{"formula": "Ba2 Mn1 Mo2 O14 Si4", "sg": "P1, #1", "xc": "ML-r2SCAN+U shifted to the HSE06 gap", "predicted optical absorption onset relative to E_g [eV]": 0.354}